Surrogate-model predictions (not calculations)

Cd2BaSe3 (Cc, #9), neutral vacant selenium site, selenium-rich environment by ML-DFT-HSE06 => defect formation enthalpy ΔH_f 2.57 eV
C3H6ClN3O4 (Cmc2_1, #36), neutral vacant carbon site, carbon-rich environment by ML-DFT-r2SCAN => defect formation enthalpy ΔH_f 0.84 eV
Y8Se9S3 (P-1), neutral Se vacancy, Se-rich by ML-r2SCAN+rVV10 => defect formation enthalpy ΔH_f 4.42 eV
PbAlIn5Mg(BO3)8 (R3), neutral O vacancy, O-rich by ML-DFT-r2SCAN => defect formation enthalpy ΔH_f 2.68 eV
Rb7ScS2 (Pnma), neutral S vacancy, S-rich by ML-r2SCAN+rVV10 => defect formation enthalpy ΔH_f 4.49 eV
Na2HfS3 (C2/m, #12), neutral vacant sulfur site, sulfur-rich environment by ML-r2SCAN+rVV10 => defect formation enthalpy ΔH_f 4.82 eV
Tb5As4S (I4/m, #87), neutral vacant sulfur site, sulfur-rich environment by ML-r2SCAN+rVV10 => defect formation enthalpy ΔH_f 5.32 eV
BaSr2Zn2As4 (Im-3m, #229), neutral vacant barium site, barium-rich environment by ML-r2SCAN+rVV10 => defect formation enthalpy ΔH_f 4.47 eV
Li4Al3Si3O12Br (P-43n), neutral Al vacancy, Al-rich by ML-DFT-r2SCAN => defect formation enthalpy ΔH_f 13.95 eV
LiBe4P3 (Cm), neutral Be vacancy, Be-rich by ML-r2SCAN+rVV10 => defect formation enthalpy ΔH_f 1.35 eV
GaAlP2 (P-4m2), neutral Ga vacancy, Ga-rich by ML-r2SCAN+rVV10 => defect formation enthalpy ΔH_f 5.00 eV
Cu2HgGeTe4 (I-4, #82), neutral vacant tellurium site, tellurium-rich environment by ML-r2SCAN+rVV10 => defect formation enthalpy ΔH_f 1.66 eV
Fe10Si (C2/m, #12), neutral vacant iron site, iron-rich environment by ML-DFT-r2SCAN => defect formation enthalpy ΔH_f 1.59 eV
Ba2Mg2As2O (P6_3/mmc, #194), neutral vacant oxygen site, oxygen-rich environment by ML-DFT-r2SCAN => defect formation enthalpy ΔH_f 5.95 eV
LuGaTe3 (Pnma, #62), neutral vacant tellurium site, tellurium-rich environment by ML-HSE06+D3 => defect formation enthalpy ΔH_f 2.19 eV
ZnCd5Hg3Se5S4 (P2/c, #13), neutral vacant cadmium site, cadmium-rich environment by ML-DFT-r2SCAN => defect formation enthalpy ΔH_f 3.03 eV
Ba2Mg16Ag (R3m, #160), neutral vacant magnesium site, magnesium-rich environment by ML-DFT-r2SCAN => defect formation enthalpy ΔH_f 0.80 eV
Ba3Bi2O9 (R-3m), neutral O vacancy, O-rich by ML-DFT-r2SCAN => defect formation enthalpy ΔH_f -0.17 eV
ZrIr3B2 (P6/mmm, #191), neutral vacant zirconium site, zirconium-rich environment by ML-DFT-r2SCAN => defect formation enthalpy ΔH_f 2.72 eV
K2Zn2ZrS5 (C2/m, #12), neutral vacant sulfur site, sulfur-rich environment by ML-r2SCAN+rVV10 => defect formation enthalpy ΔH_f 2.81 eV
CrV2S4 (C2/m, #12), neutral vacant vanadium site, vanadium-rich environment by ML-DFT-r2SCAN => defect formation enthalpy ΔH_f 3.14 eV
Pd15Sb (P4/mmm, #123), neutral vacant antimony site, antimony-rich environment by ML-DFT-r2SCAN => defect formation enthalpy ΔH_f 3.10 eV
Ba2TiPbO5 (Cccm), neutral O vacancy, O-rich by ML-r2SCAN+rVV10 => defect formation enthalpy ΔH_f 5.04 eV
SrCaYBiO6 (P2_1, #4), neutral vacant oxygen site, oxygen-rich environment by ML-DFT-r2SCAN => defect formation enthalpy ΔH_f 2.66 eV